Calculated results with some random noise added

Within approximate HSE06, the Ge_Al-Zr_Al pair in wurtzite AlN [P63mc] (remark: the host may rearrange around Ge_Al–Zr_Al(-2)) is found to have a transition level for -1/-2 relative to the VBM of 5.38 eV.

Within approximate HSE06, a vacancy left by a missing Ge atom adjacent to one Sb atom in place of a host Ge atom in rutile GeO2 [P42/mnm] is found to have a ε(-2/-3) referenced to the valence band edge of 2.04 eV.

Within approximate HSE06, a complex of Hf substituting for Al and Hf substituting for Al in θ-Al2O3 is found to have a transition level above valence band (+1/0) of 5.76 eV.

Al substituting for Si paired with Cl on the C site in 4H-SiC was studied in approximate HSE06, where its transition level for 0/-1 relative to the VBM equals 2.7 eV.

Within approximate HSE06, the Ti-on-Mo substitution directly beside O occupying one S site in bulk 2H-MoS2 is found to have a -1/-2 thermodynamic level (from VBM) of 0.32 eV.